{"compound": "Y4Sc2H12S3", "space_group": "#4", "method": "ML-r²SCAN", "electron effective mass [m_e]": 1.17}
{"compound": "Se5I2O18", "space_group": "#1", "method": "ML-r2SCAN+rVV10", "electron effective mass [m_e]": 2.16}
{"compound": "Ba2Sr4Y3Tl3O18", "space_group": "C2/m", "method": "ML-r²SCAN", "electron effective mass [m_e]": 0.64}
{"compound": "Cs2K4Ra2O5", "space_group": "#12", "method": "ML-r²SCAN", "electron effective mass [m_e]": 0.44}
{"compound": "CuMgInTe3", "space_group": "#8", "method": "ML-r2SCAN+rVV10", "electron effective mass [m_e]": 0.134}
{"compound": "Ti3MnCo8O24", "space_group": "#6", "method": "ML-r2SCAN+U", "electron effective mass [m_e]": 15.7}
{"compound": "K10LiCuSe2O4", "space_group": "#9", "method": "ML-r2SCAN+rVV10", "electron effective mass [m_e]": 0.52}
{"compound": "LiMg2NTe", "space_group": "P4/mmm", "method": "ML-r²SCAN", "electron effective mass [m_e]": 0.250}
{"compound": "C10H8CdN2O4S", "space_group": "#113", "method": "ML-HSE06 with spin-orbit coupling where it matters, over all directions", "electron effective mass [m_e]": 5.3}
{"compound": "Gd2GeB2O8", "space_group": "Pbcn", "method": "ML-r²SCAN", "electron effective mass [m_e]": 4.8}
{"compound": "C12H8Cl5NO", "space_group": "P-1", "method": "ML-r2SCAN+rVV10", "electron effective mass [m_e]": 6.4}
{"compound": "NaCoTiO4", "space_group": "P21/m", "method": "ML-HSE06 with spin-orbit coupling where it matters, over all directions", "electron effective mass [m_e]": 2.27}
{"compound": "Ag3BiO3", "space_group": "#161", "method": "ML-r²SCAN", "electron effective mass [m_e]": 1.05}
{"compound": "LuHf2Pt3Sn2Bi", "space_group": "#20", "method": "ML-r²SCAN", "electron effective mass [m_e]": 0.54}
{"compound": "ScFS", "space_group": "#62", "method": "ML-r2SCAN+rVV10", "electron effective mass [m_e]": 1.52}
{"compound": "Na2Tm2Mo2PdO10", "space_group": "#8", "method": "ML-r²SCAN", "electron effective mass [m_e]": 4.1}
{"compound": "TlAuS3", "space_group": "#15", "method": "ML-r2SCAN+rVV10", "electron effective mass [m_e]": 0.61}
{"compound": "SrSnS3", "space_group": "#14", "method": "ML-HSE06 with spin-orbit coupling where it matters, over all directions", "electron effective mass [m_e]": 0.67}
{"compound": "BaAgAt3", "space_group": "C2/m", "method": "ML-r2SCAN+rVV10", "electron effective mass [m_e]": 0.275}
{"compound": "Rb3ScNp2Te6", "space_group": "#12", "method": "ML-r2SCAN+rVV10", "electron effective mass [m_e]": 0.55}
{"compound": "LiAgHfF6", "space_group": "P-31c", "method": "ML-r²SCAN", "electron effective mass [m_e]": 0.65}
{"compound": "Ba2Lu2Ge4O13", "space_group": "#15", "method": "ML-r²SCAN", "electron effective mass [m_e]": 0.43}
{"compound": "BaHf(AsO4)2", "space_group": "P-3", "method": "ML-r²SCAN", "electron effective mass [m_e]": 0.62}
{"compound": "low carnegieite (NaAlSiO4)", "method": "ML-r²SCAN", "electron effective mass [m_e]": 0.49}
{"compound": "ordered In0.125Al1.875CS", "space_group": "#5", "method": "ML-r²SCAN", "electron effective mass [m_e]": 0.42}
{"compound": "C7H7MgNO6", "space_group": "P-1", "method": "ML-r2SCAN+rVV10", "electron effective mass [m_e]": 6.4}
{"compound": "AgBe2AlS4", "space_group": "#10", "method": "ML-r2SCAN+rVV10", "electron effective mass [m_e]": 0.45}
{"compound": "NaUO2F2", "space_group": "#14", "method": "ML-r2SCAN+U", "electron effective mass [m_e]": 10.8}
{"compound": "C12Mg32SrLi2O18", "space_group": "P1", "method": "ML-r2SCAN+rVV10", "electron effective mass [m_e]": 1.19}
{"compound": "MgAl2Si3O10", "space_group": "#2", "method": "ML-r²SCAN", "electron effective mass [m_e]": 0.46}
{"compound": "Cs4Ba6Li6Cu4Se15", "space_group": "#2", "method": "ML-r2SCAN+rVV10", "electron effective mass [m_e]": 3.5}
{"compound": "TlScSnCl6", "space_group": "#149", "method": "ML-r2SCAN+rVV10", "electron effective mass [m_e]": 8.5}